| Crystal | Functional | Density [g cm⁻³] |
|---|---|---|
| amorphous silicon aluminum lanthanum oxide (Al/(Si+Al+La) = 0.22, La/(Si+Al+La) = 0.08) | an ML model of a learned potential | 2.63 |